Machine-learning estimates, not calculations

Calculations on cubic HfB12(110) on top of monoclinic ScTaO4(110) with ML-r2SCAN+rVV10 (remark: this method failed a lab check: work of separation) yield a work of separation of 2.2 J/m².